formula, space group, case, functional, remark, result
SmRhS3, Pnma, Zr on Rh's site, ML-HSE06, further charges may be stable; 4f levels left out, transition level ε(+/0) measured from the VBM 1.3 eV
"amorphous Si–Bi–O (25.2 at.% Si, 9.8 at.% Bi and 65 at.% O)", -, -, ML-r²SCAN+rVV10, a learned potential made the glass, energy of formation -2.6 eV per atom